Estimates, from a fitted model

# ML-estimated compression modulus [gigapascals]; ML-estimated Debye θ [K]
YbFe2Al9 | 110, 464
V2S5 | 41, 326
PdRuCoTe | 130, 230
Ge3Se4 | 23, 186
ZnC2 | 73, 354
Ba0.22Sr0.78TiO3 (space group Pm-3m, no. 221) | 170, 512
Ag4As4PBrO6 | 46, 209
P2S3 | 14, 226
NdCrSn | 65, 225
BTmS4P4O9 | 25, 306
TbH3 | 90, 430
F | 4.0, 157
SrPd3Se4 | 80, 225
Ti3Si0.14Sn0.86C2 | 170, 641
KCaBe2F7 | 43, 413
SnAs2O7 | 66, 411
Ir0.49Rh0.51 | 310, 445
BaNaF3 | 55, 352
Hf3AlCN | 190, 429
Ce2Tm2Br6O21 | 41, 264
TlCr5Se0.4S7.6 | 66, 311
La2H7Ni2 | 80, 402